Estimated by a model fitted to DFT

monoclinic HfO2 in P21/c, Ba on Hf's site next to K on Hf's site by surrogate HSE06 (remark: shallow levels aren't counted) -> (1-/3-) charge transition level above the VBM 2.05 eV
sapphire (Al2O3), complex of gallium on the aluminum site and lutetium on the aluminum site (Ga_{Al}–Lu_{Al}) by ML-HSE06 -> pair binding energy (positive = bound) for (Ga_{Al}-Lu_{Al}) (q = -2) from Ga_{Al} (q = -2) + Lu_{Al} (q = 0) 0.53 eV